# ML estimates for real and hypothetical materials (not first-principles results)

## scandium silicide Sc<sub>5</sub>Si [Cmmm], (010) face
ML-r2SCAN results
work function: 3.4 eV

## glassy Ta<sub>0.62</sub>Si<sub>0.24</sub>Ti<sub>0.14</sub>O<sub>2.31</sub>
ML-r2SCAN results
remark: a learned potential made the glass
estimated bandgap energy with band tails included: 3.5 eV

## Ba2Y2O5 [C2/m], Mn on Y's site
ML-HSE06 results
remark: further charges may be stable
(0/-) CTL above the VBM: 2.1 eV

## tungsten gold phosphide W<sub>2</sub>Au<sub>3</sub>P<sub>5</sub> [P2<sub>1</sub>/m]
ML-r2SCAN+rVV10 results
G: 63 GPa

## Sn8Zr5Ti3O24 [Pm], neutral O vacancy, O-rich
ML-r2SCAN results
ΔE<sub>f</sub>: 4.7 eV

## LaSc<sub>0.25</sub>Ga<sub>0.75</sub>O<sub>3</sub>/KNb<sub>0.25</sub>Ta<sub>0.75</sub>O<sub>3</sub>, coherently strained to (001)-oriented PrScO<sub>3</sub>
an ML model of a dielectric-dependent hybrid + SOC results
remark: this method failed a lab check
E<sub>c</sub>(KTa<sub>0.75</sub>Nb<sub>0.25</sub>O<sub>3</sub>) - E<sub>c</sub>(LaGa<sub>0.75</sub>Sc<sub>0.25</sub>O<sub>3</sub>): -2.8 eV

## Ga<sub>0.8125</sub>In<sub>0.1875</sub>As/AlP<sub>0.75</sub>As<sub>0.25</sub>, coherently strained to (110)-oriented GaAs<sub>0.5</sub>P<sub>0.5</sub>
ML-HSE06 + SOC results
remark: this method failed a lab check
E<sub>v</sub>(In<sub>0.1875</sub>Ga<sub>0.8125</sub>As) - E<sub>v</sub>(AlAs<sub>0.25</sub>P<sub>0.75</sub>): 1.2 eV

## Dy<sub>2</sub>C<sub>2</sub>Te [Pnma]
ML-r2SCAN+rVV10 results
G: 44 GPa

## glassy Se<sub>0.44</sub>Ge<sub>0.31</sub>Te<sub>0.25</sub>
ML-r2SCAN+D3 results
remark: a learned potential made the glass
formation energy: -0.1 eV/atom

## rubidium lead oxide Rb<sub>4</sub>PbO<sub>4</sub> [P-1], (101) face
ML-r2SCAN results
IP: 3.3 eV

## Be2Ge2As3P [C2], Au on As's site
an ML model of the study of a defect (r2SCAN, against HSE06's band edges) results
remark: further charges may be stable
defect formation energy at mid-gap under the most favorable growth conditions: 1.9 eV

## ZrO<sub>2</sub> covered by Tl<sub>3</sub>Ir
ML-r2SCAN results
remark: a learned potential made the glass
unrelaxed W<sub>sep</sub>: 0.3 J/m²

## TaIr/diamond(110) metal-semiconductor junction
ML-r2SCAN with HSE06 band edges results
remark: this method failed a lab check
n-type barrier height: 4.3 eV

## rubidium aluminum arsenide Rb<sub>3</sub>Al<sub>2</sub>As<sub>2</sub> [R-3m], (0001) face
ML-r2SCAN+rVV10 results
surface formation energy: 0.1 J/m²

## Y<sub>2</sub>Pt<sub>4</sub>In<sub>3</sub>Sr intermetallic [P-4m2]
ML-r2SCAN results
G: 19 GPa

## Li2BaO4 [I41/a], Sr on Ba's site
ML-HSE06 results
remark: further charges may be stable
(+/0) CTL above the VBM: 0.5 eV

## AcPuO<sub>4</sub>(OH)<sub>2</sub> [P-1]
ML-r2SCAN results
hole mass: 4 m_e

## Be<sub>5</sub>SeS<sub>4</sub> [I-4m2]
ML-HSE06+D3 results
estimated electronic band gap: 3.7 eV

## bismuth manganese tin sulfide Bi<sub>2</sub>MnSnS<sub>6</sub> [R3], substitutional N on the Mn site
ML-r2SCAN+rVV10 with HSE06 band edges results
remark: further charges may be stable
(0/-) CTL above the VBM: 0.6 eV

## Sr<sub>12</sub>Ca<sub>9</sub>SmIr<sub>6</sub>Ru<sub>2</sub> [R3m]
ML-r2SCAN results
remark: 4f levels left out
estimated electronic band gap: 0.0 eV

## InAsS<sub>3</sub>(010) surface [Cm]
ML-r2SCAN+rVV10 results
IP: 5.9 eV

## R3m InSe(0001) on P-4m2 Ga2AsP(001) [zincblende (100)], fit 2
ML-r2SCAN+rVV10 with HSE06 band edges results
E<sub>v</sub>(InSe) - E<sub>v</sub>(Ga<sub>2</sub>AsP): -1.2 eV

## Na<sub>3</sub>Sr(CS<sub>3</sub>)(PS<sub>4</sub>) [P2<sub>1</sub>]
ML-r2SCAN results
effective mass of electrons: 1.5 m_e

## Ir2HfSn [P63/mmc]
ML-r2SCAN results
plasma frequency: 4.4 eV